Surrogate-model predictions

1. tetragonal TiAl3(112)/monoclinic AlNbO4(20-1): surrogate r2SCAN+rVV10 (remark: this method failed a lab check: work of separation) W_sep 0.81 J m-2
2. fcc Cu(100)/cubic RbF(100): surrogate r2SCAN+rVV10 (remark: this method failed a lab check: work of separation) W_sep 0.36 J m-2
3. cubic V3Sb(100)/anti-Ruddlesden–Popper Ca4Bi2O(001): surrogate r2SCAN+rVV10 (remark: this method failed a lab check: work of separation) W_sep 1.6 J m-2
4. Ni(001) bonded to V-terminated SrVO3(001): surrogate r2SCAN+rVV10 (remark: this method has passed no lab check, and failed one on pairs that react) W_sep 2.25 J m-2
5. tetragonal PdHg(101)/cubic V3Sb(110): surrogate r2SCAN+rVV10 W_sep 3.41 J m-2
6. Ti(0001) bonded to Ta2O5(110): surrogate r2SCAN+rVV10 (remark: this method failed a lab check: a work of adhesion's change between two substrates) W_sep 3.05 J m-2
7. Ima2 Ba2In2O5(100) on R-3m RbTmO2(0001): surrogate r2SCAN+rVV10 W_sep 0.64 J m-2
8. tetragonal TaP(001)/trigonal Ni2In3(01-11): surrogate r2SCAN+rVV10 W_sep 3.45 J m-2
9. F-43m ZnTe(110) on Pnma SrTa2O6(001): surrogate r2SCAN+rVV10 W_sep 0.45 J m-2
10. tetragonal Hf5Te4(110)/PbFCl-type LaSF(001): surrogate r2SCAN+rVV10 (remark: this method failed a lab check: work of separation) W_sep 0.75 J m-2
11. I-42d CuBSe2(101) on Pm-3m TlCl(110): surrogate r2SCAN+rVV10 W_sep 0.56 J m-2
12. hexagonal AlB2(10-11)/orthorhombic Sr2PdO3(001): surrogate r2SCAN+rVV10 (remark: this method failed a lab check: work of separation) W_sep 1.82 J m-2